Rough figures, taken from calculations and perturbed at random

{"formula": "2H-WSe2", "sg": "P63/mmc", "case": "Ta at a site normally held by W in the first coordination shell of the V_Se defect", "xc": "approximate HSE06", "neutral binding energy [eV]": -0.4}
{"formula": "MgO", "sg": "Fm-3m", "case": "S migration by the interstitial mechanism, rock-salt, charge +2", "xc": "approximate HSE06", "activation energy for migration (within the (1 1 1) plane) [eV]": 0.58}
{"formula": "rutile GeO2", "case": "Ga_Ge-N_O pair", "xc": "approximate HSE06", "binding energy at E_F = mid-gap [eV]": -0.03}
{"formula": "monoclinic ZrO2", "sg": "P21/c", "case": "1NN complex of substitutional Cl on the O site with Ca at a site normally held by Zr", "xc": "approximate HSE06", "remark": "the host may rearrange around Ca_Zr–Cl_O(+2); a lower state of Ca_Zr–Cl_O(+2) may be missing; the host may rearrange around Ca_Zr–Cl_O(+1)", "transition level above valence band (+2/+1) [eV]": 0.64}
{"formula": "zircon-type HfSiO4", "case": "F_O-La_Hf pair", "xc": "approximate HSE06", "remark": "the host may rearrange around F_O–La_Hf(-2); the host may rearrange around F_O(-1)", "binding energy for E_F pinned at the conduction band's bottom [eV]": 0.16}
{"formula": "GaN", "case": "Sc_Ga-V_Ga pair with charge -3, wurtzite", "xc": "approximate r2SCAN", "migration barrier (within the (0 0 1) plane) [eV]": 2.73}
{"formula": "HfO2", "case": "mobile interstitial Na in the +1 charge state, polar orthorhombic", "xc": "approximate HSE06", "remark": "2 of the search's elastic bands or relaxations gave no result, which could hide a lower path", "hopping barrier for long-range diffusion (along [0 0 1]) [eV]": 1.75}
{"formula": "silicon", "case": "single Ga atom replacing Si with a single C atom replacing Si as its nearest neighbour", "xc": "approximate HSE06", "binding energy for all-neutral constituents [eV]": 0.52}
{"formula": "anatase (TiO2)", "case": "1NN complex of a vacancy on the Ti sublattice with one F atom in place of a host O atom", "xc": "approximate HSE06", "remark": "the host may rearrange around v_Ti(0)", "binding energy at E_F = mid-gap [eV]": 0.68}
{"formula": "wurtzite AlN", "sg": "P63mc", "case": "first-neighbour pair formed by substitutional Hf on the Al site and Be on the Al sublattice", "xc": "approximate HSE06", "pair binding energy at total charge +1 [eV]": 0.53}
{"formula": "SnO2", "sg": "P42/mnm", "case": "interstitial Co atom carrying total charge +3, rutile", "xc": "approximate HSE06", "remark": "At the highest saddle the closed shell isn't the lowest electronic state; If the spin changes on the way, to 2 unpaired electrons, the barrier in r2SCAN could be as low as 1.11 eV; If the spin changes on the way, to 2 unpaired electrons, the barrier in HSE06 could be as low as 0.92 eV; If the spin changes on the way, to 4 unpaired electrons, the barrier in r2SCAN in the smaller cell could be as low as 1.18 eV", "migration energy (along [0 0 1]) [eV]": 1.75}
{"formula": "α-quartz SiO2", "case": "F on the O site paired with substitutional Sn on the Si sublattice", "xc": "approximate HSE06", "remark": "the host may rearrange around F_O–Sn_Si(-1)", "transition level above valence band (0/-1) [eV]": 4.53}